These calculated values have been blurred a little, so none is exact

{"compound": "baddeleyite-type HfO2", "system": "N_O substitutional defect and Sn substituting for Hf side by side", "method": "approximate HSE06", "(+2/+1) level measured from the valence band maximum [eV]": 2.02}